Please note that all values here are machine-learned estimates of the indicated method's results, not actual calculations or measurements. Some random noise has been added.

The value we adopt for the ML-r2SCAN+rVV10 relaxed separation work (lower of the values for leaving the impurity on the film or on the substrate) of the Sb(0001)/Zr-ended aluminium diboride-type ZrB2(0001) junction incorporating 4.8e14 B atoms per square centimetre (remark: this method has passed no lab check, and failed one on pairs that react) is about 2.2 J/m2.
The ML-HSE06 result for the defect-defect binding energy of a single Na interstitial and a single B atom replacing Si side by side in SiGe (remark: all defects neutral) is about 1.49 eV.
We report the ML-r2SCAN relaxed film-substrate work of separation for RuAl(110) in contact with MoB(112) (α-MoB structure) across an interface containing 2.6 Al atoms per square nanometre (remark: not checked against measurements) as about 3.2 J/m2.
System: the first-neighbour pair formed by the Hf_Si substitutional defect and an extra Al atom between lattice sites in SiGe, ordered as zinc blende (the real alloy is random) (remark: all defects neutral); functional: ML-HSE06; binding energy: about 2.73 eV.
At the ML-r2SCAN level, the interfacial dopant segregation energy for In on the Ge sublattice at the interface of Ge(111) with an overlayer of Ni3Si (remark: an idealized interface) is about -0.4 eV.
The ML-r2SCAN+rVV10 functional places the separation energy per unit area (after relaxation, impurity kept on the side that minimizes the energy) for Al(111) bonded to MgB-ended MgB2(10-14) (aluminium diboride structure) with a sheet density of 3.9e14 C atoms per cm² in between (remark: this method has passed no lab check, and failed one on pairs that react) at about 2.3 J/m².
The entry for F occupying one O site with a single Ta interstitial as its nearest neighbour in InGaZnO4 (P2/m) records the ML-HSE06 binding energy (cost of moving the two defects far apart, all species neutral) as -0.6 eV.
If you need the pairwise binding energy for one P atom in place of a host O atom directly beside one Li atom in an interstitial position in GeO2 (P42/mnm) (remark: all defects neutral), ML-HSE06 gives 1.9 eV.
Turning to the Ru interstitial held at a cluster of two Sn substituted next to a vacancy in Si (Fd-3m), the ML-HSE06 attachment energy (one extra neutral interstitial joining a neutral cluster, positive if bound) amounts to 2.54 eV.
With exchange and correlation described by ML-r2SCAN+rVV10, the interfacial work of separation (both surfaces relaxed, impurity retained by the one that binds it more strongly) for Pd-ended delafossite-type PdCoO2(0001) covered first with H at 0.75 monolayer coverage and then with Ni(001) (remark: this method has passed no lab check, and failed one on pairs that react) is about 4.0 J/m².
Result for an overlayer of RuAl(110) on rhombohedral perovskite-type LaAlO3(10-14) with 9.9e14 B atoms per square centimetre at the buried interface (remark: not checked against measurements), ML-r2SCAN level, work of adhesion (energy per area to part the interface into relaxed surfaces, leaving the impurity where the energy is lower): about 1.7 J/m2.
